Estimated by a model fitted to DFT

ML-estimated HSE06 gives the Al_Hf-Co_i pair in polar orthorhombic HfO2 (remark: shallow levels aren't counted) a position of the +3/+2 level above the VBM of 0.38 eV.
ML-HSE06 gives the nearest-neighbour pair of an empty Al lattice site and Li on the Al sublattice in wurtzite AlN (space group P63mc) (remark: shallow levels aren't counted) a position of the +1/0 level above the VBM of 1.09 eV.
ML-estimated HSE06 predicts that Li substituting for Ca next to Mg replacing a Ca atom in fluorite CaF2 (remark: shallow levels aren't counted) has a E(0/-1) − E_VBM of 1.55 eV.
ML-estimated HSE06 predicts that the S_C-Sb_C pair in 4H-SiC (remark: shallow levels aren't counted) has a +1/0 level, VBM-referenced of 3.12 eV.
estimated HSE06 predicts that a single Te atom replacing O and a single Sc atom replacing Ga side by side in beta-Ga2O3 (space group C2/m) (remark: shallow levels aren't counted) has a +2/0 level, VBM-referenced of 1.71 eV.
estimated HSE06 gives a Te_As substitution beside substitutional Cl on the As sublattice in zinc-blende GaAs (remark: shallow levels aren't counted) an energy of the +3/+1 transition above the valence band top of 0.62 eV.
ML-estimated HSE06 predicts that Sb at an Al site beside Ag on the Al site in θ-Al2O3 (remark: shallow levels aren't counted) has a E(+2/+1) − E_VBM of 0.42 eV.